Calculated results with some random noise added

{"formula": "wurtzite GaN", "sg": "P63mc", "case": "B on Ga's site next to Fe on Ga's site", "xc": "approximate HSE06", "trap level E_t − E_v (0/-1) [eV]": 2.44}
{"formula": "monoclinic hafnium oxide", "case": "F-for-O substitution adjacent to a N-for-O substitution (F_O–N_O)", "xc": "approximate HSE06", "trap level E_t − E_v (0/-1) [eV]": 5.92}